ML estimates for possibly hypothetical materials (not calculations).

ML-r2SCAN run on amorphous Ti51W40Co9 (remark: a learned potential made the glass; the modulus is about 15% above a fully relaxed glass's) finished: Young's modulus = 123 GPa
ML-r²SCAN+rVV10 run on amorphous Zn0.91Si0.09O0.46N0.42 (remark: a learned potential made the glass) finished: density = 5.14 g/cm³
ML-r²SCAN+rVV10 run on PbI2 monolayer in contact with Pd(111) finished: unrelaxed work of separation = 1.11 J/m²
ML-DD-RSH-CAM run on silicon carbide (#186), As substituting for Si (As_Si) (remark: further charges may be stable) finished: transition level above valence band (0/-1) = 3.45 eV
ML-r²SCAN with hybrid band edges run on a-Si0.8P0.2O1.9 on 4H-SiC (remark: a learned potential made the glass; this method failed a lab check) finished: electron barrier = 3.58 eV
ML-r²SCAN+rVV10 with HSE06 band edges run on Ga2InTe3 (#12), Bi substituting for Te (Bi_Te), at the chemical potential limit most favorable to the defect (remark: further charges may be stable) finished: formation energy with Fermi level in mid gap = 0.50 eV
ML-r²SCAN+rVV10 run on Pb(111)/Na2O(110) stack (remark: this method failed a lab check) finished: work of separation = 0.73 J/m²
ML-r²SCAN+rVV10 with HSE06 band edges run on Ga2AsP(112) [zincblende (110)] on MgTe2O5(001), coincidence cell 2 finished: valence offset (film less substrate) = 0.75 eV